# Approximate values from a learned model (not calculations)

Q: What does ML-DFT-r2SCAN give for Ag2AsPS2O12 [P-1]?
A: The effective mass of electrons is 0.76 mₑ.

Q: What does ML-r2SCAN+rVV10 with HSE06 band edges give for the point defect C_{Se} in InSe [R3m] (remark: further charges may be stable)?
A: The E(0/-1) - E_VBM is 0.47 eV.